{"compound": "β-Ga2O3(-201) covered by Ta2Ni", "method": "ML-r2SCAN", "interface energy [J/m²]": -1.42}